Rough figures, taken from calculations and perturbed at random

1. wurtzite GaN (P63mc), Sc_Ga substitutional defect with an extra Li atom between lattice sites as its nearest neighbour: approximate HSE06 binding energy of the pair in charge state +1 0.57 eV
2. anatase TiO2 (I41/amd), Nb_Ti substitutional defect directly beside a single Mg atom replacing Ti: approximate HSE06 binding energy for E_F pinned at mid-gap 0.12 eV